These calculated values have been blurred a little, so none is exact

## zinc blende ZnSe, vacancy-assisted diffusion of substitutional Cl on Se sites, charge state +3
approximate r²SCAN results
remark: The guest and the vacancy have formal charges of one sign, so they may repel, and be kept together only by the definition
3D migration energy barrier Em: 1.58 eV

## 4H-SiC, Si–vacancy defect pair (SiC–VC)
approximate HSE results
remark: Si_C–v_C(-2) can rearrange into a lower defect; Si_C–v_C can rearrange into a lower defect
binding energy Eb for Si_C (q = 0) + Vac_C (q = -2) ⇌ (Si_C-Vac_C) (q = -2) (positive means attraction): 1.06 eV

## polar orthorhombic HfO₂ (Pca2₁), Al–F defect pair (AlHf–FO)
approximate HSE results
(+/0) charge transition level above the VBM: 0.02 eV

## monoclinic ZrO₂, Al–Ta defect pair (AlZr–TaZr)
approximate HSE results
binding energy Eb for Al_Zr (q = -1) + Ta_Zr (q = 0) ⇌ (Al_Zr-Ta_Zr) (q = -1) (positive means attraction): 0.36 eV